# Values estimated by a neural network for real and hypothetical materials

| Formula | Space group | System | Theory | Remark | Result |
|---|---|---|---|---|---|
| monoclinic Al7BN8 | Cm | Mn_Al | ML-r²SCAN with HSE06 band edges | further charges may be stable | transition level above valence band (0/-1) 2.64 eV |
| orthorhombic PbRb2Cl4 | Pbam | - | ML-r²SCAN+rVV10 | - | mean electron mass 0.90 electron masses |
| LiTl2CuSe4 | P21/m | - | ML-r²SCAN+rVV10 | - | shear modulus 12.3 GPa |
| tetragonal ZnSr2N2 | I4/mmm | v_N (q = 0), under nitrogen-rich conditions | ML-r2SCAN meta-GGA | - | defect formation energy 1.80 eV |
| interface of Zn0.4375Mg0.5625S0.6875Te0.3125 with InxGa1−xP (x = 0.875), coherently strained to (001)-oriented InP | - | - | ML-HSE06 + SOC | this method failed a lab check | electron barrier from the first layer into the second -0.68 eV |
| non-crystalline silicon hafnium tantalum aluminum oxide (Si0.46Hf0.29Ta0.16Al0.09O2.035) | - | - | ML-r²SCAN+rVV10 | a learned potential made the glass | Young's modulus 82 GPa |
| Ba6SrMn3As8 | Ibam | - | ML-HSE06 hybrid DFT | - | estimated band gap 0.00 eV |
| orthorhombic CuNaS2 | Pna2_1 | temperature: 300 | ML-r2SCAN meta-GGA | - | mean lattice thermal conductivity with one isotope of each element at 300 K by the Boltzmann equation in r2SCAN 1.79 W/(m K) |
| orthorhombic FeLiSeS | I2_12_12_1 | v_Fe (q = 0), under iron-rich conditions | ML-r²SCAN+rVV10 | - | defect formation energy 3.26 eV |
| SrBi2Se4 | Cmcm | - | ML-r²SCAN+rVV10 | - | bulk modulus 51.6 GPa |
| tetragonal PdCaSr2Ba | P4/mmm | - | ML-r2SCAN meta-GGA | - | energy of formation -0.27 eV per atom |
| cubic BaTe | Fm-3m | Te_i | ML-HSE06 hybrid DFT | further charges may be stable | transition level above valence band (+1/0) 0.30 eV |
| film of CaGe on AlP(001) | - | - | ML-r2SCAN meta-GGA | - | interface energy 0.05 J/m² |
| orthorhombic Ga3Ge2As2 | Imm2 | - | ML-r2SCAN meta-GGA | - | bulk modulus 66 GPa |
| Cu3Au(111) on CaSnO3(001) (orthorhombic perovskite structure) | - | - | ML-r²SCAN+rVV10 with HSE06 band edges | - | electron barrier 0.95 eV |
| amorphous HfO2 covered by Al3Sr | - | - | ML-r2SCAN meta-GGA | a learned potential made the glass | unrelaxed work of separation 1.93 J/m² |
| monoclinic La2Si2O7 | C2/m | Mg_La | ML-r²SCAN with HSE06 band edges | further charges may be stable | transition level above valence band (0/-1) 1.59 eV |
| cubic MoKFr2F6 | Fm-3m | - | ML-r²SCAN+U | - | estimated band gap 4.14 eV |
| single-layer SnS contacted by Pb(111) | - | - | ML-r²SCAN+rVV10 with HSE06 band edges | this method failed a lab check | electron barrier 0.77 eV |
| orthorhombic HgMg2S3 | Fdd2 | La_Hg | ML-HSE06 hybrid DFT | further charges may be stable | transition level above valence band (+1/0) 2.71 eV |
| monoclinic VRa3Se5 | C2/m | - | ML-r²SCAN+rVV10 | - | energy of formation -1.83 eV per atom |
| triclinic TaLaON2 | P1 | (001) slab, from the bulk band edges | ML-HSE06 hybrid DFT | - | ionization potential 4.98 eV |
| tetragonal Nb5Si2H8 | I4/mmm | - | ML-r2SCAN meta-GGA | - | estimated band gap 0.00 eV |
| ZrMo2O7 | Cmmm | - | ML-r2SCAN meta-GGA | - | plasma frequency 2.71 eV |